Estimates from a network trained on simulations (not simulated directly):

At the ML-DFT-r2SCAN level, NaAsSeO6 (#149) shows a hole mass of 9.0 m₀. According to ML-DFT-r2SCAN, the lanthanum aluminum oxide La3Al5O12 (#230) (remark: without LO-TO splitting) has a top zone-centre optical mode of 811 cm⁻¹.